Estimates for ideal, clean interfaces

At the ML-r2SCAN+rVV10 level, Fdd2 Y3Ge5(011) on Pm-3m HfIr3(100) shows a work of separation of 4.68 J/m².
According to ML-r2SCAN+rVV10, CuZn(110) on B-ended VB2(0001) (aluminium diboride structure) (remark: this method has passed no lab check, and failed one on pairs that react) has a work of separation of 3.09 J/m².
At the ML-r2SCAN+rVV10 level, a LaSe(100)/Sr2TiO4(001) junction (remark: this method failed a lab check: work of separation) shows a work of separation of 0.76 J/m².
According to ML-r2SCAN+rVV10, a PtCoO2(0001)/Mg2PN3(100) junction (remark: this method failed a lab check: work of separation) has a work of separation of 2.84 J/m².
At the ML-r2SCAN+rVV10 level, a NdCd(100)/Cu15Si4(110) junction shows a work of separation of 2.86 J/m².
At the ML-r2SCAN+rVV10 level, a Nb2Se3(10-1)/CuInS2(110) junction (remark: this method failed a lab check: work of separation) shows a work of separation of 0.39 J/m².
According to ML-r2SCAN+rVV10, an α-W(100)/InBi(001) junction has a work of separation of 2.85 J/m².
At the ML-r2SCAN+rVV10 level, δ-MoN-type MoN(10−10) covered by Au(001) (remark: this method has passed no lab check, and failed one on pairs that react) shows a work of separation of 1.81 J/m².
At the ML-r2SCAN+rVV10 level, Pa-3 ZnSe2(100) on P42/mnm CoF2(110) shows a work of separation of 0.61 J/m².
According to ML-r2SCAN+rVV10, an Y4C5(110)/Pd(100) junction has a work of separation of 3.38 J/m².
According to ML-r2SCAN+rVV10, a LaMg(100)/RbTbSe2(10-14) junction (remark: this method failed a lab check: work of separation) has a work of separation of 0.99 J/m².
According to ML-r2SCAN+rVV10, Pnnm CaBr2(100) on P4/nmm BaHI(001) has a work of separation of 0.2 J/m².